Estimates, from a fitted model

For each compound: ML-estimated lattice thermal conductivity [W/(m K)]; ML-estimated hardness [GPa]; ML-estimated formation enthalpy [eV/atom]; ML-estimated thermal conductivity λ [W/(m K)]; ML-estimated melting point [K]
CuZnO [Pnma, #62] 3.9 4.23 -0.92 3.88 1300
MgAgP 1.8 2.49 -0.42 2.02 1400
ZrFe₂P 11 9.8 -0.74 12.5 1900
Co₀.₇₅Rh₀.₂₅Nb₀.₈₅Sb 3.8 6.8 -0.41 4.58 1600
NdSbZr 5.5 4.27 -0.98 8.9 2100
Ba2AlSbS5 [Pnma] 0.9 1.93 -1.59 0.83 1300
LuNiS 6.6 5.4 -1.30 12.9 1700
Cs7LaAs4 0.38 1.22 -0.72 0.425 940
Mg₁.₂Ni₁₂.₈P₇ 3.0 6.4 -0.57 8.6 1400
OsSb2Sr [Im-3] 2.0 3.44 -0.46 4.62 1600
Al₀.₀₄₂In₀.₇₉₈Te [Fm3̄m, #225] 0.67 1.44 -0.40 1.11 860
Hg₃V₁.₄₅Nb₀.₀₅Bi₀.₄₉Te₀.₀₁ 0.9 1.48 0.02 2.18 900
Eu₃Mg₂As₄ 1.6 3.63 -1.21 1.84 1600
La₀.₈₉Fe₃.₆₈Ru₀.₃₂Sb₁₂.₀₂ 1.4 4.54 -0.23 1.63 1200
Rb₂BeSnS₄ 1.2 1.57 -1.15 1.15 1100
Cu₂.₁CdIn₀.₉Se₄ 3.4 1.82 -0.50 3.43 1100
SnBi₃SbO₇ 1.0 3.91 -1.41 1.04 1200
Sr3Al2As4 1.5 4.29 -1.08 1.90 1600
Dy3ErO6 7.4 8.1 -3.88 5.9 2600
ZnK(NiSb)₂ [F4̄3m, #216] 2.4 3.44 -0.34 26.2 1100
SrHg₂Sb₂ 0.77 1.13 -0.43 1.04 880
ZrCo₀.₉₇Ir₀.₀₃Sb 13 7.8 -0.80 15.6 2000
La₈S₉ 11 2.36 -2.38 31.2 2400
TaCoGe [F4̄3m, #216] 15 10.2 -0.46 12.3 1800
RuGe₀.₁₈Bi₂Se₀.₈₂ 0.76 2.35 -0.19 0.83 1000
HoSi₂Ir 6.8 7.3 -0.98 16.7 2100
NiCuAs 1.8 2.79 -0.20 14.9 1100
GaO [Fm3̄m, #225] 17 6.1 -1.92 15.9 1600
SnBiTe₃ 0.58 0.76 -0.23 0.62 820
KNa₂As 0.9 1.11 -0.53 1.48 950
Mn0.3Cd0.7Nb4S8 3.6 4.93 -1.18 2.02 1600
CaRb₂Mg₂Sb₂Bi₂ 1.0 1.66 -0.63 0.96 1000